strontium stannate/Sr0.5Pb0.5Zr0.25Sn0.75O3 interface, strained to LSAT (001) by an ML model of a dielectric-dependent hybrid with spin–orbit coupling (remark: this method failed a lab check) -> Ec(Sr0.5Pb0.5Zr0.25Sn0.75O3) - Ec(SrSnO3) 0.76 eV
Ca2AuGa (Fm-3m) by ML-hybrid DFT (HSE06) -> predicted energy band gap 0.00 eV
(311)-oriented monoclinic Ta4W4Tc3 surface (C2/m) by ML-DFT (r2SCAN) -> WF 4.73 eV
rhombohedral Zn2TeSe (R3m), Ni_Zn center by ML-DD-RSH-CAM (remark: further charges may be stable) -> (0/−1) level relative to the valence band maximum 1.51 eV
tetragonal VCdSb (P4/nmm) by ML-DFT (r2SCAN) -> bulk modulus B 66 GPa
(010)-oriented orthorhombic SrRhSn4 surface (Cmcm) by ML-RPBE -> WF 3.93 eV
RbDyO2(10-14) (R-3m)/calcium sulfide (100) (Fm-3m) heterojunction by ML-r2SCAN+rVV10 with HSE06 band edges (remark: 4f levels left out) -> Ev(RbDyO2) - Ev(CaS) -0.93 eV
tetragonal Mg13VNiPt5 (P4mm) by ML-DFT (r2SCAN) -> average linear thermal expansion coefficient at room temperature 13.6 ×10⁻⁶ K⁻¹
InAsSb (Sb fraction 0.25)/Al0.5Ga0.5As0.0625Sb0.9375 interface, strained to In0.75Al0.25As (001) by ML-HSE06 with spin–orbit coupling (remark: this method failed a lab check) -> Ev(InAs0.75Sb0.25) - Ev(Al0.5Ga0.5As0.0625Sb0.9375) -0.09 eV
tetragonal Cu2WTe4 (I-42m) by ML-TASK -> predicted energy band gap 0.97 eV
orthorhombic La7In6Fe9Ge3Rh11 (Cmmm) by ML-DFT (r2SCAN) -> plasma energy 1.93 eV
CsRbNa3Li3Te4 (C2/m) by ML-hybrid DFT (HSE06) -> clamped-ion dielectric permittivity ε(∞) 4.18